Estimates from a network trained on simulations for known or invented materials (not first-principles results):

Q: What does ML-r2SCAN give for OsNi<sub>8</sub>In<sub>6</sub>Ce<sub>3</sub>La<sub>4</sub> [R-3m, #166]?
A: The formation energy is -0.41 eV per atom.

Task: estimate the ML-HSE06 result for Am4 Se5 Sm1 [R-3m, No. 166] (remark: 4f levels left out).
Answer: estimated band gap 0.00 eV

Task: estimate the ML-r2SCAN+rVV10 result for melt-quenched amorphous Te<sub>0.69</sub>Sr<sub>0.31</sub>O<sub>1.69</sub> (remark: a learned potential made the glass).
Answer: formation energy -1.70 eV/atom

Q: What does ML-r2SCAN+U give for Cs<sub>2</sub>AsRu<sub>2</sub>O<sub>2</sub>F<sub>10</sub> [C2/m, #12] (remark: without LO-TO splitting)?
A: The highest zone-center phonon is 1040 cm⁻¹.